Estimated by a model fitted to DFT

Task: estimate the estimated r2SCAN+rVV10 result for TiSi(210)/SrPd5(11-21).
Answer: separation work 3.13 J m⁻²

Task: estimate the estimated r2SCAN+rVV10 result for Pm-3m YB6(110) on P42/nmc HfO2(100) (remark: this method failed a lab check: work of separation).
Answer: separation work 1.57 J m⁻²